Estimates from a network trained on simulations

Mn<sub>2</sub>Al<sub>3</sub>CrO<sub>8</sub> [R-3m], (01-12) facet; ML-DFT-r2SCAN; valence band maximum below the vacuum level 4.6 eV
Ga<sub>4</sub>SbAs<sub>3</sub> [P-43m], Ga hopping between interstitial positions, path: the easiest; ML-r²SCAN+rVV10 on a learned potential's paths; activation energy for migration 0.7 eV